amorphous Hf–Al–Zr–O–N (24.2 at.% Hf, 11.7 at.% Al, 4.4 at.% Zr, 29.9 at.% O and 29.9 at.% N) / ML-r²SCAN+rVV10 (remark: a learned potential made the glass) / per-atom formation energy -2.55 eV/atom
amorphous La27.2Sc8.9P2.7O61.1 / ML-r²SCAN with HSE06's shift (remark: a learned potential made the glass; this method failed a lab check) / predicted Tauc gap 5.11 eV
amorphous GeSiSbSe (atomic ratio Ge:Si:Sb:Se = 15:16:20:49) / an ML model of a learned potential / mass density 4.27 g/cm3
Rb9C8S4 [P-1, no. 2] / ML-DFT-HSE06 / predicted band-gap energy 1.04 eV
strontium orthovanadate [R-3m, no. 166], (10-11)-oriented surface / ML-DFT-r2SCAN / surface energy γ 0.75 J/m2
FeNi2Pd3 [Pnma, no. 62] / ML-DFT-r2SCAN / predicted band-gap energy 0.00 eV
BiTlO2 [P3_121, no. 152] / ML-DFT-r2SCAN / electronic contribution to the dielectric constant from r2SCAN 6.21
MgRuSb [P4/nmm, no. 129] / ML-r²SCAN+rVV10 / free-carrier plasma frequency 3.61 eV